According to ML-r2SCAN+rVV10, BaMoSe<sub>4</sub> (space group P-6m2, hexagonal) has a universal elastic anisotropy index of 2.8. According to ML-r2SCAN+rVV10, Cr<sub>3</sub>C<sub>2</sub>Te<sub>4</sub> (space group C2/m, monoclinic) has a universal elastic anisotropy index of 3. According to ML-r2SCAN meta-GGA, Dy3MnC (space group #221) has a universal elastic anisotropy index of 0.07. According to ML-r2SCAN+rVV10, Hg<sub>2</sub>Cd<sub>3</sub>O<sub>4</sub>(OH)Cl (space group C2/m, monoclinic) has a universal elastic anisotropy index of 2.5. At the ML-r2SCAN meta-GGA level, La<sub>2</sub>MnRh<sub>3</sub>Sb<sub>4</sub> (space group P-4m2, tetragonal) shows a universal elastic anisotropy index of 0.25. At the ML-r2SCAN meta-GGA level, Y<sub>10</sub>Bi<sub>8</sub>O<sub>27</sub> (space group P1, triclinic) shows a universal elastic anisotropy index of 0.7. At the ML-r2SCAN meta-GGA level, TiGaCu2IrPd2Pt (space group Amm2) shows a universal elastic anisotropy index of 0.9. According to ML-r2SCAN meta-GGA, NiCuSn2 (space group Pmma) has a universal elastic anisotropy index of 0.5. At the ML-r2SCAN meta-GGA level, LaFe<sub>4</sub>Cu<sub>7</sub>Pb<sub>6</sub>Se<sub>4</sub>O<sub>16</sub> (space group P-1, triclinic) shows a universal elastic anisotropy index of 1.3. According to ML-r2SCAN+rVV10, Y<sub>6</sub>VBi<sub>2</sub> (space group P-62m, hexagonal) has a universal elastic anisotropy index of 0.4. At the ML-r2SCAN meta-GGA level, In<sub>3</sub>Zn (space group P-3m1, trigonal) shows a universal elastic anisotropy index of 1.7. According to ML-r2SCAN+U, Co<sub>3</sub>MnO<sub>8</sub> (space group P6<sub>3</sub>mc, hexagonal) has a universal elastic anisotropy index of 0.12.